Machine-learning estimates, not calculations

## V2AlC (10-10) on a TaIrTe4 (001) substrate
ML-predicted r2SCAN+rVV10 results
work of separation: 0.8 J/m²

## TaN-ended TaN (11−21) (ε-TaN type) with a Pt (001) overlayer
ML-predicted r2SCAN+rVV10 results
remark: this method has passed no lab check, and failed one on pairs that react
work of separation: 4 J/m²

## TiTc (100) on a Sc5Ge3 (10-10) substrate
ML-predicted r2SCAN+rVV10 results
work of separation: 4.1 J/m²

## TaP (101) on a SnSe2 (0001) substrate
ML-predicted r2SCAN+rVV10 results
remark: this method failed a lab check: work of separation
work of separation: 1.9 J/m²

## β-YF3-type YF3 (001) with a Li (110) overlayer
ML-predicted r2SCAN+rVV10 results
remark: this method failed a lab check: a work of adhesion's change between two substrates
work of separation: 1.2 J/m²

## RuO2 (110) on a Ni2Ge (001) substrate
ML-predicted r2SCAN+rVV10 results
work of separation: 2.4 J/m²

## AuSn (10-10) on a Zr5Al3C (10-10) substrate
ML-predicted r2SCAN+rVV10 results
work of separation: 2.9 J/m²

## TiRe (110) on a NiSb (10-10) substrate
ML-predicted r2SCAN+rVV10 results
work of separation: 2.7 J/m²

## LiPb (11-20) on a NaCl (100) substrate
ML-predicted r2SCAN+rVV10 results
remark: this method failed a lab check: work of separation
work of separation: 0.3 J/m²

## ScGe (010) on a V3Sb (110) substrate
ML-predicted r2SCAN+rVV10 results
work of separation: 3.4 J/m²

## HoTl (100) on a SnO (001) substrate
ML-predicted r2SCAN+rVV10 results
remark: this method failed a lab check: work of separation
work of separation: 1.6 J/m²

## LaH2 (110) on a Ni (100) substrate
ML-predicted r2SCAN+rVV10 results
work of separation: 2.1 J/m²